Within ML-r²SCAN+rVV10, cubic Sc2O3(110) deposited on tetragonal TiAl(110) is found to have a minimum interfacial distance of 1.93 angstrom. tetragonal WO3(001) deposited on orthorhombic Ti6Ge5(110) was studied in ML-r²SCAN+rVV10, where its minimum interfacial distance equals 1.85 angstrom. Within ML-r2SCAN, Fe8AuB8 (Immm, no. 71) is found to have an αs (opaque sample) of 42.9 %. CsKSnTe3 (C2/m) was studied in ML-r²SCAN with spin–orbit coupling, where its r²SCAN energy gap with spin-orbit interaction equals 1.09 eV. Within ML-r2SCAN, PrIr2Si (I41/amd) is found to have a reflectance (λ = 450 nm) of 51.1 %. Within ML-r2SCAN, MgCdZn2Te4 (I-4) is found to have a dimensionless Fröhlich coupling strength for electrons of 0.352. Ba17Sr2La7Al14Ag2 (C2/m, no. 12) was studied in ML-r2SCAN, where its vt equals 1.78 km/s. Within ML-r²SCAN+rVV10, Na3Sb (P63/mmc) is found to have a conduction-band effective mass parallel to the ab plane of 0.128 m_e. Within ML-r2SCAN, BaAu3Si (P4/nmm, no. 129) is found to have a ρ × λ (worst axis) of 19.2 ×10⁻¹⁶ Ω m². Within ML-r2SCAN, Mo6InSn (Pm-3, no. 200) is found to have a colour parameter L* of 81.5. Within ML-r2SCAN, ZrTaNb2 (P4/mmm, no. 123) is found to have a ρ × λ (worst axis) of 6.9 ×10⁻¹⁶ Ω m². Within ML-r²SCAN+rVV10, Cu2BiTe (R-3m) is found to have an Im ε_inter at ħω = 2 eV of 11.2. Within ML-r2SCAN, NaSr2Nb5O15 (P4bm, no. 100) is found to have an electron effective mass along c of 0.90 m_e. ScZr3C4 (R-3, no. 148) was studied in ML-r2SCAN, where its plasma frequency along the direction where it is highest equals 4.54 eV. NaLiCr2Ge2S6 (P21/m) was studied in ML-r²SCAN+rVV10, where its net magnetic moment μ equals 0.000 μ_B/atom. ZrCrO4 (Pmn21, no. 31) (at 300 kelvin) was studied in ML-r²SCAN+U, where its percentage contribution of four-phonon processes to the scattering of heat-carrying phonons equals 4.99.